# Machine-learning estimates for known or invented materials

Calculations on Co4GeP3 (Pm) with ML-r²SCAN yield a Curie Weiss temperature of 106 K.